- CdVO(SeO3)2 (space group P21/c): ML-r2SCAN+U predicted gap slope with log volume 1.34 eV
- Ba3ZrTi2O9 (space group P1): ML-r2SCAN Debye temperature 507 K
- Ag2Fe2WO5 (space group P1): ML-r2SCAN+U size of the spin polarisation at Fermi level 2.1 %
- CsTlSn3HgBr12 (space group I-4c2): ML-r2SCAN+rVV10 distance to the next conduction band 0.28 eV